Rough figures, taken from calculations and perturbed at random.

According to approximate r2SCAN meta-GGA, the (-1/-3) thermodynamic transition level above the valence band edge for the vacancy-Na pair (V_Zn–Na_Zn) in zinc-blende ZnS (remark: Na_Zn–v_Zn can rearrange into a lower defect) equals 0.92 eV.
We consider a film of a-HfMgO3 on single-layer MoTe2 (remark: a learned potential made the glass; this method failed its lab check), for which the approximate r2SCAN with hybrid band edges valence band offset (VBO, barrier for holes) is 2.96 eV.
With exchange and correlation described by approximate r2SCAN+rVV10 with HSE06 band edges, the VBO (MoSi2N4 − Cu2WS4) for a Cu2WS4/MoSi2N4 van der Waals heterostructure (remark: this method failed a lab check: barrier for holes) is about 0.55 eV.
In approximate HSE06 hybrid DFT, the impurity segregation energy (interface minus bulk In0.5Ga0.5P) associated with Si substituting for Ga or In at the In0.5Ga0.5P/GaAs(001) interface (1.56 x 10^14 cm^-2) is about 0.12 eV.
In this work, the change in electron Schottky barrier height for C for Si in the film (site 2, with 3 Ti and 2 Si as neighbours) at a contact of amorphous Ti0.33Si0.67 on Si, sample 3 at the approximate r2SCAN (VASP, relaxed) level is about -0.05 eV.
